Crystal; Symmetry; Theory; Remark; Result
amorphous SiO2/HfO2 stack with an oxide layer whose cations are 75% aluminum and 25% molybdenum; -; ML-DFT-r2SCAN; "a learned potential made the glass; this method failed a lab check; the HfO2 is largely crystalline"; shift in threshold voltage 0.130 V
amorphous Ge41Ta7Te52; -; ML-r2SCAN with HSE06's shift; "a learned potential made the glass; this method failed a lab check"; predicted Tauc bandgap E_g 0.51 eV
HfCo6Si4; P-6m2; ML-DFT-r2SCAN; -; modulus of rigidity 118 GPa
KCaAs; P4/nmm; ML-r2SCAN+rVV10; -; CBM effective mass 0.276 m_0